{"compound": "NiBF5", "space_group": "No. 15", "system": "(110) slab", "method": "ML-r2SCAN+U", "specific surface energy [J/m²]": 0.29}
{"compound": "Zr (zirconium)", "space_group": "No. 194", "system": "dilute solid solution of silver", "method": "ML-DFT-r2SCAN", "E_sol relative to the pure solute element [eV]": 0.29}